crystal	space group	theory	hyperbolic spectral bandwidth Δ(ħω) [eV]
Mg₃CaCu	P2₁/m	ML-r2SCAN	0.000
RhNiGa₂	Cmcm	ML-r2SCAN	0.000